Estimates for ideal, clean interfaces

Ti2GaN(0001) [P63/mmc] grown on PdGa(111) [P213] was studied in ML-estimated r²SCAN+rVV10, where its work of separation W_sep equals 3.95 J/m^2.